monoclinic Cr3 Rh12 Si4 Ti2 Zr3 (No. 6) | ML-r²SCAN | formation energy per atom -0.81 eV per atom